Estimated by a model fitted to DFT

Task: estimate the surrogate hybrid DFT (HSE06) result for a defect pair of a molybdenum atom occupying an aluminum lattice site and a sulfur atom occupying an oxygen lattice site (MoAl–SO) in θ-alumina (No. 12).
Answer: binding energy (positive if they attract) (Mo_Al(+2) + S_O(0) → Mo_Al–S_O(+2)) 0.49 eV

Q: What does ML-estimated hybrid DFT (HSE06) give for Sc on Hf's site next to interstitial Cr in monoclinic HfO2 (P21/c)?
A: The binding energy (positive if they attract) (Sc_Hf(-1) + Cr_i(-2) → Sc_Hf–Cr_i(-3)) is -0.2 eV.

Task: estimate the ML-estimated hybrid DFT (HSE06) result for As on Ga's site next to interstitial F in beta-Ga2O3 (C2/m).
Answer: binding energy (positive if they attract) (between neutral defects) 2.07 eV

Task: estimate the estimated hybrid DFT (HSE06) result for a defect pair of a silicon atom occupying a gallium lattice site and a lithium interstitial defect (Si_Ga–Liᵢ) in hexagonal gallium nitride.
Answer: binding energy (positive if they attract) (Fermi level at the valence band's top) -0.5 eV

Q: What does ML-estimated hybrid DFT (HSE06) give for a defect pair of an oxygen substitutional and a tellurium substitutional (OSi–TeSi) in diamond cubic silicon (No. 227)?
A: The binding energy (positive if they attract) (O_Si(0) + Te_Si(0) → O_Si–Te_Si(0)) is 2.56 eV.

Task: estimate the ML-hybrid DFT (HSE06) result for a defect pair of a sulfur atom occupying a carbon lattice site and an antimony atom occupying a silicon lattice site (SC–SbSi) in 4H-silicon carbide.
Answer: binding energy (positive if they attract) (S_C(0) + Sb_Si(+1) + e⁻ → S_C–Sb_Si(0)) 0.65 eV

Q: What does ML-hybrid DFT (HSE06) give for a defect pair of a magnesium atom occupying an aluminum lattice site and a silicon atom occupying a nitrogen lattice site (MgAl–SiN) in wurtzite aluminum nitride (No. 186)?
A: The binding energy (positive if they attract) (Mg_Al(0) + Si_N(+4) → Mg_Al–Si_N(+4)) is 3.45 eV.

Task: estimate the ML-predicted hybrid DFT (HSE06) result for a defect pair of a boron atom occupying a silicon lattice site and a zirconium atom occupying a silicon lattice site (BSi–ZrSi) in beta-silicon nitride.
Answer: binding energy (positive if they attract) (between neutral defects) 0.45 eV